compound	space group	method	square root of the mean-square Fermi velocity [×10⁵ m/s]
Sb3Sr	C2/m	ML-r²SCAN	5.64
GaPt9Ti2	P4/mmm	ML-r²SCAN	3.34
Au8Cr	Cmmm	ML-r²SCAN	8.8
La5Pt6Sr10	Pnma	ML-r²SCAN	1.73
As2BiSe3Y6	C2/m	ML-r²SCAN	6.04
BiKO4Si2	P-3m1	ML-r²SCAN	10.0
GaPtScY	F-43m	ML-r²SCAN	6.42
Cu3Hg2La4Sc3	R-3m	ML-r²SCAN	2.49
ZrWGaAl2	Imm2	ML-r²SCAN	4.89
AuCd2GaLa4Sn4	Cmme	ML-r²SCAN	3.75
Al5Cu3Nb5Si12	Amm2	ML-r²SCAN	4.22
AsInS	Immm	ML-r²SCAN	8.3
AlCoRu2Sc12	P2/m	ML-r²SCAN	1.60
Sc3Ni7Zn2	R-3m	ML-r²SCAN	2.64
Bi2RhTi8	C2/m	ML-r²SCAN	1.55
AgLaPdSr	Amm2	ML-r²SCAN	4.43
Mn8AlGa2ReMo2	Pnma	ML-r²SCAN	1.87
CaZnPtSn2	P4/nmm	ML-r²SCAN	8.2
Mg14Co2Ni3Pt10	P63/mmc	ML-r²SCAN	4.62
CoIrTiZr	F-43m	ML-r²SCAN	3.71
GaIn3S4Y8	C2/m	ML-r²SCAN	4.40
AsCoFeLaP5	I-4m2	ML-r²SCAN	3.96
Ru5SrZr4	P4/mmm	ML-r²SCAN	6.47
Y2MgS	R-3m	ML-r²SCAN	4.15